compound & symmetry & method & interband imaginary permittivity ε″ at 0.5 eV \\
\hline
Y3RhIrNiGa3 & P-6, No. 174 & ML-r2SCAN meta-GGA & 81 \\
Ca2Cu3Al4 & Fmmm, No. 69 & ML-r2SCAN meta-GGA & 73 \\
LaAl2 & P6/mmm, No. 191 & ML-r2SCAN meta-GGA & 8 \\
AlInNi2Pd22Pt & Amm2, No. 38 & ML-r2SCAN meta-GGA & 124 \\
Fe2Cu2Pt11W2 & R3m, No. 160 & ML-r2SCAN meta-GGA & 104 \\
TiFeAg2 & P4/mmm & ML-r2SCAN meta-GGA & 62 \\
Ba4La2Al3V3Mo6 & P63/mmc & ML-r2SCAN meta-GGA & 59 \\
Hf3Mg6Cd3Ru3N5 & Cm, No. 8 & ML-r2SCAN meta-GGA & 36 \\
Rh4SiSb3 & Pm, No. 6 & ML-r2SCAN meta-GGA & 21 \\
Zr2Nb3Ru3 & P-4, No. 81 & ML-r2SCAN meta-GGA & 76 \\
ZrSn2 & Cmmm, No. 65 & ML-r2SCAN meta-GGA & 49 \\
ScZr3Mn8 & Cm & ML-r2SCAN meta-GGA & 57 \\